At the ML-r2SCAN meta-GGA level, Ti4AuMo3 (space group P63/mmc) shows an absorption cross section per unit volume of a small sphere in water from 700 to 1350 nm of 3.58 μm²/μm³. According to ML-r2SCAN meta-GGA, Sc6In5FeCoRh (space group Cmm2) has an absorption cross section per unit volume of a small sphere in water from 700 to 1350 nm of 5.32 μm²/μm³. At the ML-r2SCAN meta-GGA level, La2VAl3 (space group R-3m) shows an absorption cross section per unit volume of a small sphere in water from 700 to 1350 nm of 3.76 μm²/μm³. At the ML-r2SCAN meta-GGA level, Y2Rh3CuNa4 (space group P-4m2) shows an absorption cross section per unit volume of a small sphere in water from 700 to 1350 nm of 6.37 μm²/μm³. At the ML-r2SCAN meta-GGA level, ScGa6 (space group C2/c) shows an absorption cross section per unit volume of a small sphere in water from 700 to 1350 nm of 2.48 μm²/μm³. At the ML-r2SCAN meta-GGA level, Zr2Pd2Cu3 (space group C2/m) shows an absorption cross section per unit volume of a small sphere in water from 700 to 1350 nm of 5.36 μm²/μm³. According to ML-r2SCAN meta-GGA, Zr3Ru2RhAl3 (space group P-62m) has an absorption cross section per unit volume of a small sphere in water from 700 to 1350 nm of 5.55 μm²/μm³. According to ML-r2SCAN+rVV10, MgPtBi (space group P-6m2) has an absorption cross section per unit volume of a small sphere in water from 700 to 1350 nm of 7.85 μm²/μm³. At the ML-r2SCAN meta-GGA level, Th4AuAs3 (space group R-3m) shows an absorption cross section per unit volume of a small sphere in water from 700 to 1350 nm of 8.9 μm²/μm³. At the ML-r2SCAN meta-GGA level, La3Ga11 (space group Immm) shows an absorption cross section per unit volume of a small sphere in water from 700 to 1350 nm of 3.24 μm²/μm³. At the ML-r2SCAN meta-GGA level, AuSnAlTe3 (space group Cmcm) shows an absorption cross section per unit volume of a small sphere in water from 700 to 1350 nm of 2.18 μm²/μm³. According to ML-r2SCAN meta-GGA, Fe4Ru2AlSi (space group P-4m2) has an absorption cross section per unit volume of a small sphere in water from 700 to 1350 nm of 4.63 μm²/μm³. At the ML-r2SCAN meta-GGA level, SrRh2PdGa4 (space group R-3m) shows an absorption cross section per unit volume of a small sphere in water from 700 to 1350 nm of 5.23 μm²/μm³. According to ML-r2SCAN meta-GGA, YMg2Sn2 (space group I4/mmm) has an absorption cross section per unit volume of a small sphere in water from 700 to 1350 nm of 5.44 μm²/μm³. According to ML-r2SCAN meta-GGA, LaAgMnAl2 (space group I-4m2) has an absorption cross section per unit volume of a small sphere in water from 700 to 1350 nm of 6.15 μm²/μm³. At the ML-r2SCAN meta-GGA level, ZrRh2Zn (space group P63/mmc) shows an absorption cross section per unit volume of a small sphere in water from 700 to 1350 nm of 4.88 μm²/μm³. According to ML-r2SCAN meta-GGA, Sc5Ga (space group P4/mmm) has an absorption cross section per unit volume of a small sphere in water from 700 to 1350 nm of 6.62 μm²/μm³. According to ML-r2SCAN meta-GGA, PdAu2Ni6 (space group Fmmm) has an absorption cross section per unit volume of a small sphere in water from 700 to 1350 nm of 3.56 μm²/μm³. According to ML-r2SCAN meta-GGA, Sr9In4N (space group I4/m) has an absorption cross section per unit volume of a small sphere in water from 700 to 1350 nm of 8.57 μm²/μm³. At the ML-r2SCAN meta-GGA level, Ba4Mg3Al2Zn3Au8 (space group P-4m2) shows an absorption cross section per unit volume of a small sphere in water from 700 to 1350 nm of 4.82 μm²/μm³. At the ML-r2SCAN meta-GGA level, SrRh3Pt4 (space group P4/mmm) shows an absorption cross section per unit volume of a small sphere in water from 700 to 1350 nm of 3.02 μm²/μm³. At the ML-r2SCAN meta-GGA level, Ti4CoC2 (space group Cmcm) shows an absorption cross section per unit volume of a small sphere in water from 700 to 1350 nm of 5.13 μm²/μm³. At the ML-r2SCAN+rVV10 level, ordered In1.75Al0.25Sb (space group C2/m) shows an absorption cross section per unit volume of a small sphere in water from 700 to 1350 nm of 3.01 μm²/μm³. According to ML-r2SCAN meta-GGA, HfCoPdGa (space group F-43m) has an absorption cross section per unit volume of a small sphere in water from 700 to 1350 nm of 5.69 μm²/μm³. According to ML-r2SCAN meta-GGA, Nb5Si2B2 (space group R-3) has an absorption cross section per unit volume of a small sphere in water from 700 to 1350 nm of 4.79 μm²/μm³. According to ML-r2SCAN+rVV10, La6Ge2AsTe3 (space group C2/m) has an absorption cross section per unit volume of a small sphere in water from 700 to 1350 nm of 5.10 μm²/μm³. According to ML-r2SCAN meta-GGA, Y2Mg4Nb3Zn30 (space group Fd-3m) has an absorption cross section per unit volume of a small sphere in water from 700 to 1350 nm of 3.63 μm²/μm³. According to ML-r2SCAN meta-GGA, Pd3Ru2Ge3 (space group Cmcm) has an absorption cross section per unit volume of a small sphere in water from 700 to 1350 nm of 5.17 μm²/μm³. At the ML-r2SCAN meta-GGA level, Y6MnIn5Pt9 (space group P3m1) shows an absorption cross section per unit volume of a small sphere in water from 700 to 1350 nm of 6.16 μm²/μm³. At the ML-r2SCAN meta-GGA level, CaLaGa4Ge2Pt2 (space group P4/mmm) shows an absorption cross section per unit volume of a small sphere in water from 700 to 1350 nm of 5.19 μm²/μm³. According to ML-r2SCAN meta-GGA, Y3Pd2Ag2 (space group Cmmm) has an absorption cross section per unit volume of a small sphere in water from 700 to 1350 nm of 7.10 μm²/μm³. According to ML-r2SCAN meta-GGA, Ba2NiRuTe6 (space group P1) has an absorption cross section per unit volume of a small sphere in water from 700 to 1350 nm of 5.57 μm²/μm³.